- tetragonal LaCuOSe(101) on cubic In2O3(100): ML-r2SCAN+rVV10 with HSE06 band edges barrier height for holes going from LaCuOSe to In2O3 2.6 eV
- orthorhombic LaOS(201) on rhombohedral TlSbTe2(10-14): ML-r2SCAN+rVV10 with HSE06 band edges barrier height for holes going from LaOS to TlSbTe2 -0.8 eV
- trigonal ZrSe2(0001) on cubic CdTe(110), lattice match 3: ML-r2SCAN+rVV10 with HSE06 band edges barrier height for holes going from ZrSe2 to CdTe -0.3 eV
- P42/mnm SnO2(100) on Fm-3m CeO2(111), fit 2: ML-r2SCAN+rVV10 with HSE06 band edges barrier height for holes going from SnO2 to CeO2 -0.4 eV
- orthorhombic SiSe2(110) on orthorhombic ZrS2(100): ML-r2SCAN+rVV10 with HSE06 band edges barrier height for holes going from SiSe2 to ZrS2 0.5 eV
- R-3m RbNdO2(0001) on F-43m CdTe(100), fit 2: ML-r2SCAN+rVV10 with HSE06 band edges (remark: 4f levels left out) barrier height for holes going from RbNdO2 to CdTe 0.9 eV
- orthorhombic PbBr2(001) on orthorhombic AlInN2(010) [wurtzite (10-10)], lattice match 2: ML-r2SCAN+rVV10 with HSE06 band edges barrier height for holes going from PbBr2 to AlInN2 -0.8 eV
- trigonal MgO2H2(0001) on cubic BaSe(100): ML-r2SCAN+rVV10 with HSE06 band edges barrier height for holes going from MgO2H2 to BaSe -2.0 eV